Estimates, from a fitted model

For each compound: ML-estimated heat of formation [eV/atom]; ML-estimated thermal conductivity [W m⁻¹ K⁻¹]; ML-estimated hardness H [GPa]; ML-estimated melting point [K]
ErTeBr, -1.8 1.81 1.48 1487
Cs2HAuBr6, -1.0 0.466 0.80 565
ScNiPb, -0.52 15.5 4.24 1329
MgW2Cu, 0.15 28.6 6.4 1657
MgHg6Se7, -0.38 0.71 0.62 1036
TaIO2, -2.3 3.30 5.3 1503
EuHO, -2.1 3.27 4.50 1357
V0.14Pt0.86, -0.18 25.4 2.14 1740
SbTePd2, -0.48 16.3 2.88 1106
Al4Au7, -0.34 40.3 3.14 1083
AsClF8, -1.5 1.19 1.12 238
NbBr4F, -1.4 0.81 1.33 476
TaPd, -0.34 37.5 3.80 2091
SbW, 0.08 16.5 4.65 1818
Na6ZnO4 (P4_2/nmc, No. 137), -1.6 3.94 3.12 1209
Ag2As4Se7, -0.14 0.66 0.78 658
Ni3PtB, -0.23 28.5 6.4 1440
K2NaLaBr6, -2.1 0.63 0.51 865
Cs6Mn3Cd2O11, -1.8 1.04 3.45 1251
sodium tribromide, -1.0 0.60 0.375 431
Te0.4S0.6, -0.01 1.60 0.90 554
HfSn2S6, -0.9 3.19 2.27 1209
Ni2NGe (Pm-3m, No. 221), -0.12 24.7 5.7 1134
As2Be, -0.25 22.0 6.7 1299
Ni12Si7, -0.49 21.9 7.9 1448
CaH8Br2O4 (Pbcn, No. 60), -1.3 1.34 0.76 561
Ca2Ta2H2Br2O7, -2.6 1.90 3.73 1298
PdAlH4, -0.15 10.7 3.50 620
Na4PdPb2SeO9, -1.4 1.40 2.67 1017
Sr3Ge2Br3F7, -2.9 0.93 1.55 856
Rb2CuBr4, -1.4 0.85 0.76 665
Mg5Si4H10O18, -2.4 4.81 4.73 1127